Estimated by a model fitted to DFT

surrogate r2SCAN+rVV10 run on Zr3AlN(001) grown on GdVO4(110) (remark: this method failed a lab check: work of separation) finished: ideal work of separation = 2.08 J/m^2
surrogate r2SCAN+rVV10 run on CuAl2(110) grown on ScRh3(111) finished: ideal work of separation = 4.34 J/m^2
surrogate r2SCAN+rVV10 run on Hf(10-10) grown on Ge2ON2(110) (remark: this method failed a lab check: work of separation) finished: ideal work of separation = 3.64 J/m^2
surrogate r2SCAN+rVV10 run on Nb2AlC(0001) grown on Li2CeN2(0001) (remark: this method failed a lab check: work of separation) finished: ideal work of separation = 1 J/m^2
surrogate r2SCAN+rVV10 run on Pm-3m MgPd(100) on Fm-3m Cu(111) finished: ideal work of separation = 3.09 J/m^2
surrogate r2SCAN+rVV10 run on PtO2(110) grown on cubic ZnS(110) finished: ideal work of separation = 1.33 J/m^2
surrogate r2SCAN+rVV10 run on Zr2InN(10-10) grown on HoTl(110) finished: ideal work of separation = 1.63 J/m^2
surrogate r2SCAN+rVV10 run on Cu3Au(111) grown on MgBe2N2(0001) (remark: this method failed a lab check: work of separation) finished: ideal work of separation = 0.98 J/m^2
surrogate r2SCAN+rVV10 run on P4/mmm K2PtCl4(201) on Fm-3m LiCl(100) finished: ideal work of separation = 0.24 J/m^2
surrogate r2SCAN+rVV10 run on P-3m1 TiTe2(0001) on C2/m CoGe(100) finished: ideal work of separation = 0.82 J/m^2
surrogate r2SCAN+rVV10 run on cubic TaN(100) grown on ZnSb2O6(100) (remark: this method failed a lab check: work of separation) finished: ideal work of separation = 3.28 J/m^2
surrogate r2SCAN+rVV10 run on Sc(0001)/ZrSiO4(101) (remark: this method failed a lab check: a work of adhesion's change between two substrates) finished: ideal work of separation = 2.16 J/m^2
surrogate r2SCAN+rVV10 run on VN(100) grown on Zr3Te(100) finished: ideal work of separation = 2.25 J/m^2
surrogate r2SCAN+rVV10 run on Pd(100) grown on Ir(111) finished: ideal work of separation = 4.26 J/m^2
surrogate r2SCAN+rVV10 run on Cu(100) grown on LaOF(100) (remark: this method failed a lab check: work of separation) finished: ideal work of separation = 0.75 J/m^2
surrogate r2SCAN+rVV10 run on Pm-3m ThTe(110) on P213 CoSi(110) finished: ideal work of separation = 2.37 J/m^2
surrogate r2SCAN+rVV10 run on Gd2BiO2(103) grown on AgCu2PS4(010) (remark: this method failed a lab check: work of separation) finished: ideal work of separation = 0.78 J/m^2
surrogate r2SCAN+rVV10 run on CoPt(001) grown on BaNb2O6(010) (remark: this method failed a lab check: work of separation) finished: ideal work of separation = 1.25 J/m^2
surrogate r2SCAN+rVV10 run on InAs(110) grown on ZrSe3(001) finished: ideal work of separation = 0.24 J/m^2
surrogate r2SCAN+rVV10 run on Cmcm BaPd(010) on I41/a CaZnF4(112) (remark: this method failed a lab check: work of separation) finished: ideal work of separation = 0.92 J/m^2
surrogate r2SCAN+rVV10 run on P-3m1 Sb2Te(0001) on R-3m Ti5Al2C3(0001) finished: ideal work of separation = 2.54 J/m^2
surrogate r2SCAN+rVV10 run on CaMg2N2(0001) grown on KLuS2(10-11) finished: ideal work of separation = 0.37 J/m^2
surrogate r2SCAN+rVV10 run on P-3m1 SiTe2(0001) on P63/mmc V2AlC(10-10) finished: ideal work of separation = 1.3 J/m^2
surrogate r2SCAN+rVV10 run on TiAl3(001) grown on W2B(101) finished: ideal work of separation = 4.75 J/m^2
surrogate r2SCAN+rVV10 run on Pm-3m FeNi3(100) on I4/mmm Rb2CaH4(001) (remark: this method failed a lab check: work of separation) finished: ideal work of separation = 0.74 J/m^2
surrogate r2SCAN+rVV10 run on P6/mmm LaGa2(0001) on P42/nmc HfO2(100) (remark: this method failed a lab check: work of separation) finished: ideal work of separation = 1.82 J/m^2
surrogate r2SCAN+rVV10 run on CuAl2(110) grown on Ru5Si3(100) finished: ideal work of separation = 4.25 J/m^2
surrogate r2SCAN+rVV10 run on CuAu(101)/V2C(111) (remark: this method has passed no lab check, and failed one on pairs that react) finished: ideal work of separation = 2.92 J/m^2
surrogate r2SCAN+rVV10 run on Im-3m Ra(100) on Pm-3m ZrRh3(100) finished: ideal work of separation = 2.34 J/m^2
surrogate r2SCAN+rVV10 run on Ni2B(101) grown on Ag(111) finished: ideal work of separation = 2.83 J/m^2
surrogate r2SCAN+rVV10 run on TbHg(100) grown on Mo2B(101) finished: ideal work of separation = 3.76 J/m^2
surrogate r2SCAN+rVV10 run on ZrN(100) grown on TaSi2(10-10) finished: ideal work of separation = 2.74 J/m^2